Surrogate-model predictions

formula; theory; remark; work of separation [J/m²]
P4/mbm V3B2(201) on P4/mmm NbIr(110); surrogate r2SCAN+rVV10; -; 5.42
Pm-3m ZrRu(111) on a P63/mmc WS2(0001) substrate; surrogate r2SCAN+rVV10; this method failed a lab check: work of separation; 1.58